At the ML-r2SCAN with hybrid band edges level, a-Hf0.6Sc0.4O1.1N0.47 on 4H-SiC (remark: a learned potential made the glass; this method failed a lab check) shows an electron barrier of 0.12 eV.